Learned estimates of DFT results for materials that may not exist.

compound  space group  functional  phonon-limited resistivity at 300 K [μΩ cm]
Au4PtNi3  P-3m1  ML-DFT-r2SCAN  7.7